Machine-learning estimates, not calculations

| Formula | Functional | Remark | Work of separation [J/m²] |
|---|---|---|---|
| B2 NdHg (100) on a hexagonal Ru (0001) substrate | ML-predicted r2SCAN+rVV10 | - | 3.54 |
| triclinic Ca₂V₂O₇ (001) on a cubic C (111) substrate | ML-predicted r2SCAN+rVV10 | - | 1.78 |
| orthorhombic GdAlO₃ (110) on a cubic K₂Pt (111) substrate | ML-predicted r2SCAN+rVV10 | - | 1.14 |
| body-centered cubic Ta (100) on a cubic ScN (100) substrate | ML-predicted r2SCAN+rVV10 | this method failed a lab check: work of separation | 4.09 |
| rhombohedral MoB₂ (101̄4) on a cubic LaB₆ (111) substrate | ML-predicted r2SCAN+rVV10 | - | 2.32 |
| W(110) on RuB2(110) (ruthenium diboride structure) | ML-predicted r2SCAN+rVV10 | this method has passed no lab check, and failed one on pairs that react | 5.23 |
| Fm-3m Au(110) on P4/mbm V3B2(201) | ML-predicted r2SCAN+rVV10 | - | 3.26 |
| α-Ti₃AlC₂ (0001) on a hexagonal Zr₅Al₃C (101̄0) substrate | ML-predicted r2SCAN+rVV10 | - | 3.6 |
| Pm-3m NdHg(111) on P-3m1 BaMg2Sb2(0001) | ML-predicted r2SCAN+rVV10 | this method failed a lab check: work of separation | 1.24 |
| SiC (110) (F4̄3m) on a vacancy-ordered double perovskite Cs₂ZrCl₆ (110) substrate | ML-predicted r2SCAN+rVV10 | - | 0.69 |
| hexagonal Sc₂O₂S (0001) on a loellingite FeAs₂ (001) substrate | ML-predicted r2SCAN+rVV10 | - | 0.85 |
| orthorhombic CaTi₂O₄ (010) on an orthorhombic SrSn (010) substrate | ML-predicted r2SCAN+rVV10 | - | 1.26 |